Surrogate-model predictions

With estimated HSE06, we obtain for Sn at a Hf site paired with an extra, interstitial Be atom in monoclinic HfO2 in P21/c (remark: shallow levels aren't counted) a position of the +2/0 level above the VBM of 3.81 eV.
With surrogate r2SCAN, we obtain for the Y_Be–V_Be complex with charge -1 in BeO (wurtzite) a migration enthalpy of 3.12 eV.
Calculations on the C-on-Ti substitution with F occupying one O site as its nearest neighbour in rutile TiO2 with ML-predicted HSE06 yield a complex binding energy for total charge +1 of 0.43 eV.
Calculations on an oxygen vacancy paired with a carbon atom at an interstitial site in monoclinic ZrO2 with estimated HSE06 (remark: shallow levels aren't counted) yield a E_C − ε(+2/0) of 2.42 eV.
Calculations on an extra H atom between lattice sites next to Fe on the Si sublattice in Si2N2O in Cmc21 with surrogate HSE06 (remark: shallow levels aren't counted) yield a (-1/-3) level measured from the valence band maximum of 5.52 eV.
Calculations on the first-neighbour pair formed by C at a site normally held by B and Cl occupying one N site in h-BN with ML-estimated HSE06 (remark: shallow levels aren't counted) yield a transition level above valence band (+3/+2) of 1.18 eV.
With estimated HSE06, we obtain for a complex of Ga on the Si site and a K atom occupying a Si site in beta-Si3N4 (remark: shallow levels aren't counted) a -1/-2 thermodynamic level below the CBM of 4.03 eV.
Calculations on La on Sn's site next to Sc on Sn's site in rutile SnO2 in P42/mnm with estimated HSE06 (remark: shallow levels aren't counted) yield a transition level below conduction band (0/-1) of 1.74 eV.
With ML-HSE06, we obtain for a complex of Hf at a Sc site and a N interstitial in bixbyite Sc2O3 a binding energy of the neutral pair of 3.19 eV.
Calculations on substitutional Sr on the La sublattice next to an extra, interstitial Co atom in rhombohedral LaAlO3 in R-3c with estimated HSE06 yield a binding energy when E_F lies at the valence band's top of 0.45 eV.
Calculations on a complex of the O_P substitutional defect and Ga substituting for P at nearest-neighbour separation in zinc-blende InP with estimated HSE06 (remark: shallow levels aren't counted) yield a transition level above valence band (+1/0) of 0.58 eV.
With estimated HSE06, we obtain for Hf on Si's site next to Na on Si's site in α-quartz SiO2 a stabilization energy of the pair in Hf_Si(0) + Na_Si(-1) → Hf_Si–Na_Si(-1) of 1.41 eV.
With ML-predicted HSE06, we obtain for the B_Zn-Li_Zn pair in wurtzite ZnO a neutral binding energy of 3.03 eV.
Calculations on vacancy-mediated Pt_N (V_N partner) in ZrN in Fm-3m (rock-salt) with ML-predicted r2SCAN yield a kinetic barrier to long-range diffusion of 3.74 eV.
With ML-HSE06, we obtain for the first-neighbour pair formed by the O interstitial and a single K atom replacing C in 4H-SiC a binding energy for all-neutral constituents of 2.02 eV.
Calculations on Li on Zn's site next to Ti on Zn's site in zinc-blende ZnS with ML-HSE06 yield a neutral complex dissociation energy of 2.62 eV.
Calculations on the Ca-on-Hf substitution next to Y substituting for Zr in Hf0.5Zr0.5O2 in hafnia's polar orthorhombic form, with Hf and Zr in alternate (001) planes with ML-HSE06 (remark: shallow levels aren't counted) yield a E(+1/0) − E_VBM of 0.61 eV.
Calculations on Bi on C's site next to O on C's site in C in Fd-3m with estimated HSE06 yield a binding energy (positive if they attract) (between neutral defects) of 5.08 eV.
Calculations on the O_Ge-F_i pair in α-Ge with ML-predicted HSE06 yield a binding energy associated with O_Ge(0) + F_i(-1) → O_Ge–F_i(-1) of 1.1 eV.
Calculations on the first-neighbour pair formed by substitutional Se on the As site and the Ti_Ga substitutional defect in zinc-blende GaAs with estimated HSE06 (remark: shallow levels aren't counted) yield a transition level above valence band (+1/0) of 1.33 eV.
With ML-HSE06, we obtain for a V_In vacancy next to an O atom at an interstitial site in bixbyite In2O3 in Ia-3 a binding energy with pair and constituents neutral of 1.52 eV.
With estimated HSE06, we obtain for Al on Hf's site next to Al on Hf's site in HfSiO4 in I41/amd (remark: shallow levels aren't counted) a position of the 0/-2 level above the VBM of 1.51 eV.
Calculations on La occupying one Sn site in the first coordination shell of an interstitial H atom in α-SnO in P4/nmm with ML-predicted HSE06 (remark: shallow levels aren't counted) yield a transition level above valence band (+2/0) of 0.12 eV.
With ML-HSE06, we obtain for a complex of O substituting for N and a C atom at an interstitial site in wurtzite GaN (remark: shallow levels aren't counted) a transition level above valence band (0/-1) of 3.12 eV.